# Values estimated by a neural network for known or invented materials (not first-principles results)

| crystal | symmetry | functional | remark | result |
|---|---|---|---|---|
| RaS (100) | Fm-3m | ML-r2SCAN+rVV10 | - | ionization energy 4.25 eV |
| ruthenium aluminide (110)/FeB-structured titanium monosilicide (001) | - | ML-r2SCAN+rVV10 | this method failed a lab check | work of separation 3.81 J/m² |
| Ima2 Ba2In2O5(100) on P63mc InN(10-10) | - | ML-r2SCAN+rVV10 | this method failed a lab check | work of separation 2.25 J/m² |
| TaAl4Cu16Ag2W2 (10-11) | P-6m2 | ML-RPBE | - | adsorption energy of N by RPBE -0.92 eV |